ML-r²SCAN gives HfNb6Cu5 (Pca21) a spectral reflectance R(λ) at 650 nm of 62.1 %.
ML-r²SCAN predicts that orthorhombic CInV<sub>3</sub> (Cmcm) has a longitudinal sound velocity of 6.06 km s⁻¹.